TiN(100) contact to 1L-ZrSe$_{2}$ by ML-r2SCAN+rVV10 → rigid work of separation 1.0 J/m²
tetragonal HfSc$_{4}$Co$_{5}$B$_{5}$ (P$\bar{4}$2m), B–Co antisite pair, charge: 0 by ML-r2SCAN → site-exchange energy for two neighboring atoms 1.9 eV